Values estimated by a neural network for materials that may not exist.

ML-r²SCAN with hybrid band edges predicts that amorphous Si0.8Al0.2O1.9 on Ge (remark: a learned potential made the glass; this method failed a lab check) has an electron injection barrier of 4.38 eV.
ML-r²SCAN with HSE06 band edges gives YRh5 deposited on Si(001), with S segregation (remark: this method failed a lab check) a Schottky barrier height for electrons of 0.49 eV.
ML-DFT-r2SCAN gives La2Fe3W (R-3m) an estimated energy gap of 0.00 eV.
ML-HSE06+SOC predicts that the AlAs1−xSbx (x = 0.1875)–Ge heterointerface (substrate: InP(001)) (remark: this method failed a lab check) has a conduction band offset (Ge relative to AlAs0.8125Sb0.1875) of -0.39 eV.
ML-DFT-HSE06 predicts that HfNiP2 (P4/nmm) has an estimated energy gap of 0.00 eV.
ML-DFT-r2SCAN predicts that SrZrF6 (Fm-3m) has a shear modulus of elasticity of 17.9 GPa.
ML-DFT-r2SCAN gives Ba3CoC4 (Pmmm) a B_0 of 53 GPa.
ML-DFT-r2SCAN gives the neutral Vac_Zn defect in HfPd2Zn (Fm-3m) (Zn-rich conditions) an E_f of 1.72 eV.
ML-r²SCAN+rVV10 gives a-Ge5W20Zr75 (2.225 g/cc) (remark: a learned potential made the glass) a ΔE_f of 0.17 eV per atom.
ML-r²SCAN+rVV10 with HSE06 band edges predicts that the Ti2Se(010)/K2PtS2(011) contact (remark: this method failed a lab check) has a Schottky barrier height for electrons of 0.47 eV.
ML-DFT-r2SCAN gives Na2SnIr2S6 (C2/m) a static dielectric constant of 12.1.
ML-r²SCAN with HSE06 band edges predicts that the Vac_Se defect in SrAgSeF (P4/nmm) (under the most favorable growth conditions for the defect) (remark: further charges may be stable) has an E_form (E_F at midgap) of 1.76 eV.
ML-r²SCAN with HSE06 band edges predicts that ScIr on AlGaSb2(110) (remark: this method failed a lab check) has a Schottky barrier height for electrons of 0.36 eV.
ML-r²SCAN+rVV10 with HSE06 band edges predicts that a Cr(110) contact to 1L-MoS2 (remark: this method failed a lab check) has a Schottky barrier height for electrons of 0.85 eV.
ML-r²SCAN+rVV10 gives K3Na2ReAg2Br9Cl2 (C2/m) an estimated energy gap of 1.48 eV.
ML-r²SCAN with HSE06's shift predicts that melt-quenched amorphous Al0.56Ta0.44OxNy (N/(N+O) = 0.19) (remark: a learned potential made the glass; this method failed a lab check) has an estimated E_Tauc of 4.01 eV.
ML-DFT-r2SCAN gives Ca2ScAg15 (Immm) (remark: without LO-TO splitting) a top zone-centre optical mode of 213 cm⁻¹.
ML-DFT-r2SCAN gives the (101) PdIr4 surface (I4/m) an E_vac − E_F of 4.92 eV.
ML-DFT-r2SCAN gives PdCu2Au2Zn2 (C2/m) a ΔH_f of -0.20 eV per atom.
ML-DFT-r2SCAN predicts that Sr2Mg(BO3)2 (R-3m) has a m_e* of 0.49 mₑ.
ML-DFT-r2SCAN gives MgScAlSe4 (Imma) (remark: without LO-TO splitting) a top zone-centre optical mode of 360 cm⁻¹.
ML-r²SCAN+rVV10 predicts that melt-quenched amorphous Al0.48Si0.23Y0.22Mg0.07O1.58 (remark: a learned potential made the glass) has an E of 112 GPa.
ML-DFT-r2SCAN gives BiIn7V8O28 (C2) a B_0 of 127 GPa.
ML-DFT-r2SCAN predicts that Mg6In3Ga2Pd4Au (Cm) has an estimated energy gap of 0.00 eV.